Surrogate-model predictions.

[ML-r2SCAN meta-GGA] PdPt3In (#62): elastic constant C13 = 169 GPa